Approximate values from a learned model for possibly hypothetical materials (not simulated directly).

two-layer RuOBr₂; ML-r2SCAN+rVV10 (remark: this method failed a lab check); work of separation 0.276 J/m²
bilayer GaSiTe; ML-r2SCAN+rVV10 (remark: this method failed a lab check); work of separation 0.255 J/m²